Estimates, from a fitted model

Columns: ML-estimated lattice thermal conductivity [W/(m K)]; ML-estimated thermal conductivity k [W/(m K)]; ML-estimated Young modulus [gigapascals]; ML-estimated mean atomic volume [Å³]
ZnAg2GeTe4: 0.85, 0.97, 44.7, 29.6
KNiSb: 2.32, 14.4, 38.4, 27.6
Ta0.81Co0.6Rh0.4Sb (F-43m): 2.60, 2.82, 172, 18.29
Ba₂Al₆CdSb₂As₆: 2.83, 2.09, 74, 26.1
monoclinic Bi₂SeI (C2/m): 0.71, 0.65, 30.8, 34.1
Nd0.2Ca0.8Ni0.72Bi2.14: 0.90, 8.2, 55, 26.0
CrGeS₃: 6.2, 3.58, 62, 19.46
SnSe₃Os: 4.28, 3.14, 65, 22.4